Machine-learning estimates, not calculations

Calculations on the complex formed by an In dopant on a Ga site and a vacancy on the N sublattice in GaN (gallium nitride) with estimated HSE06 (remark: shallow levels aren't counted) yield a trap level Et − Ev (3+/2+) of 0.16 eV. Calculations on the complex formed by a Sr dopant on a Hf site and interstitial Mn in monoclinic hafnium oxide in P21/c, No. 14 with estimated HSE06 (remark: shallow levels aren't counted) yield a trap level Et − Ev (2+/+) of 1.98 eV. With ML-HSE06, we obtain for the complex formed by a N dopant on an O site and a Sn dopant on an Al site in θ-alumina in C2/m, No. 12 (remark: shallow levels aren't counted) a trap level Et − Ev (0/2-) of 6 eV.